orthorhombic TaMo<sub>3</sub> [Immm] was studied in ML-r²SCAN, where its reflectivity for light of wavelength 650 nm equals 60.5 %.
Mg3Ag4Al [I4/mmm] was studied in ML-r²SCAN, where its reflectivity for light of wavelength 650 nm equals 58.6 %.
rhombohedral Sc<sub>3</sub>GaZn<sub>8</sub> [R-3] was studied in ML-r²SCAN, where its reflectivity for light of wavelength 650 nm equals 61.8 %.
Within ML-r²SCAN, tetragonal Zr<sub>2</sub>SiPt [P4/mmm] is found to have a reflectivity for light of wavelength 650 nm of 54.9 %.
monoclinic La<sub>8</sub>TeMo<sub>3</sub>PtO<sub>3</sub> [P2<sub>1</sub>/c] was studied in ML-r2SCAN+rVV10, where its reflectivity for light of wavelength 650 nm equals 48.6 %.
Within ML-r²SCAN, OHf4Zn5 [P4/mmm] is found to have a reflectivity for light of wavelength 650 nm of 54.5 %.
hexagonal LaRhIn [P-62m] was studied in ML-r²SCAN, where its reflectivity for light of wavelength 650 nm equals 50.2 %.
HfBeGaSiP4 [P1] was studied in ML-r2SCAN+rVV10, where its reflectivity for light of wavelength 650 nm equals 32.9 %.
cubic CaCe<sub>3</sub>N<sub>4</sub> [Pm-3m] was studied in ML-r²SCAN, where its reflectivity for light of wavelength 650 nm equals 24.5 %.
Within ML-r²SCAN, trigonal Sm<sub>2</sub>Lu<sub>4</sub>AlAgC<sub>8</sub> [P3m1] is found to have a reflectivity for light of wavelength 650 nm of 47.9 %.
tetragonal La<sub>2</sub>Ir<sub>4</sub>GaP<sub>3</sub> [P-4m2] was studied in ML-r²SCAN, where its reflectivity for light of wavelength 650 nm equals 45.7 %.
Within ML-r²SCAN, rhombohedral Sc<sub>4</sub>PdAu [R3] is found to have a reflectivity for light of wavelength 650 nm of 54.7 %.